Machine-learning estimates, not calculations

[ML-r²SCAN+rVV10] Sn (100) in contact with YB-terminated YB2 (11−21) (remark: this method has passed no lab check, and failed one on pairs that react): ideal work of separation = 1.7 J/m^2
[ML-r²SCAN+rVV10] R-3c Ti2O3 (0001) grown on P-3m1 Pd3P2S8 (0001) (remark: this method failed a lab check: work of separation): ideal work of separation = 0.7 J/m^2
[ML-r²SCAN+rVV10] Zn (0001) in contact with SrHfO3 (001) (remark: this method failed a lab check: a work of adhesion's change between two substrates): ideal work of separation = 0.8 J/m^2
[ML-r²SCAN+rVV10] Fm-3m Xe (111) grown on I41/amd BaCu2O2 (100): ideal work of separation = 0.2 J/m^2
[ML-r²SCAN+rVV10] R32 Ni3Se2 (10-11) grown on Im-3m W (110): ideal work of separation = 2.8 J/m^2
[ML-r²SCAN+rVV10] Fm-3m RbF (100) grown on P42/m PdS (001): ideal work of separation = 0.5 J/m^2
[ML-r²SCAN+rVV10] I4/mcm Pt3Ge (211) grown on P63/mmc Re (0001): ideal work of separation = 4.4 J/m^2
[ML-r²SCAN+rVV10] R-3 SbI3 (0001) grown on F-43m BeSe (111)A: ideal work of separation = 0.4 J/m^2
[ML-r²SCAN+rVV10] P63/mmc Tm (10-11) grown on P-6m2 LiPd (10-11): ideal work of separation = 2.5 J/m^2
[ML-r²SCAN+rVV10] I41md NbAs (103) grown on Pnma Ni3B (011): ideal work of separation = 3.1 J/m^2
[ML-r²SCAN+rVV10] Fm-3m LaH2 (111) grown on P42/nmc ZrO2 (001) (remark: this method failed a lab check: work of separation): ideal work of separation = 1.6 J/m^2
[ML-r²SCAN+rVV10] Pmmn TaNi3(010) on Cmcm NiB(010): ideal work of separation = 4 J/m^2